Estimated by a model fitted to DFT

Crystal; Method; Remark; Work of separation [J/m²]
P4/mmm FePt(100) on C2/m TaSb2(10-1); ML-estimated r2SCAN+rVV10; -; 2.9
Sn(110)/Nb₅Ge₃(110) interface; ML-estimated r2SCAN+rVV10; -; 2.72
FePt(100)/SrMg₂As₂(10-11) interface; ML-estimated r2SCAN+rVV10; this method failed a lab check: work of separation; 1.6
Pbcn Mo2C(010) on I41md NbP(103); ML-estimated r2SCAN+rVV10; -; 3.71
Ir₂Si(100)/Sn(110) interface; ML-estimated r2SCAN+rVV10; -; 2.99
Ti₂GaC(0001)/V₃Sb(111) interface; ML-estimated r2SCAN+rVV10; -; 3.93
HfRu(100)/Ta₂Te₃(20-1) interface; ML-estimated r2SCAN+rVV10; -; 1.95
TiSi₂(010) [Cmcm]/Ir₃Si₄(100) interface; ML-estimated r2SCAN+rVV10; -; 3.45